Wherever a method is named below, the value is a machine-learned estimate of what it would give, not a calculation or measurement. Some random noise has been added.

For H on Se's site next to Y on Zn's site in zinc-blende ZnSe (F-43m), the estimated HSE06 binding energy (positive if they attract) (between neutral defects) is 1.4 eV.
Applied to the S–Hf complex (S$_{\mathrm{i}}$–Hf$_{\mathrm{i}}$) in theta-aluminium oxide, estimated HSE06 gives the association energy (neutral pair from neutral constituents, > 0 is attractive) as 5.8 eV.
The E_bind (neutral defects, positive = bound) obtained with estimated HSE06 for the S_{i}–W_{In} complex in CuAu-I ordered In0.5Ga0.5As (compositionally ordered alloy) is about 0.94 eV.
Estimated HSE06 puts the binding energy for neutral pair from neutral constituents (energy cost of separating the pair) for a N-for-O substitution next to interstitial Co (N_O–Co_i) in anatase titania at about 2.57 eV.
Within estimated HSE06, the binding energy for neutral defects (energy released on pairing) for a Li-for-Sr substitution complexed with a Cu-for-Sr substitution in tetragonal strontium titanium oxide comes to about 0.5 eV.
Note that the estimated HSE06 binding energy of the complex for neutral pair from neutral constituents (> 0 is attractive) for the Crᵢ–Alᵢ center in 2H-Se₂W is 0.2 eV.
For a system consisting of cobalt at an interstitial site paired with a hydrogen substitutional on carbon (Co_i–H_C) in 4H-SiC, the estimated HSE06 binding energy (positive if they attract) (between neutral defects) is 5.15 eV.
Next is the Ge_{B}–Fe_{B} center in cubic BAs, where estimated HSE06 puts the pairing energy (positive if bound) for neutral defects at 0.39 eV.
The binding energy of the complex (positive = bound) for neutral defects obtained with estimated HSE06 for the N–Y complex (N_{O}–Y_{Ti}) in tetragonal SrTiO3 (I4/mcm) is about 0.10 eV.
For the complex binding energy (sum of the two neutral formation energies minus that of the neutral pair) of the sodium-on-W substitution and an adsorbed vanadium atom side by side in WS2 monolayer, estimated HSE06 yields about 3.0 eV.
Density functional theory with estimated HSE06 puts the pairing energy (energy released on pairing) for neutral pair from neutral constituents for a Cl interstitial next to Sc on the B site in BN (No. 216) at 1.6 eV.
Next is the S-Pd pair (S(Te)–Pd(i)) in ZnTe, where estimated HSE06 puts the binding energy Eb (positive = bound) for neutral pair from neutral constituents at 0.2 eV.
